Surrogate-model predictions

When Ag on Be's site next to interstitial vanadium (V, which isn't a vacancy) in wurtzite BeO (space group P63mc) is calculated with ML-predicted HSE, the binding energy (positive if they attract) (Ag_Be(0) + vanadium_i(+2) → Ag_Be–vanadium_i(+2)) is 2.64 eV.
When the Re-on-Al substitution immediately neighbouring a single Cu interstitial in alpha-Al2O3 is calculated with surrogate HSE06 (remark: shallow levels aren't counted), the +4/+3 level relative to the VBM is 1.82 eV.
We ran estimated r2SCAN on vacancy-mediated Sn_Cd (V_Cd partner) with charge 0 in CdTe (space group F-43m) (zinc-blende) and found that its migration barrier is 1.45 eV.
When a complex of the C monovacancy and Cu at an interstitial site at nearest-neighbour separation in diamond is calculated with surrogate HSE06, the binding energy of the +1 complex is 4.31 eV.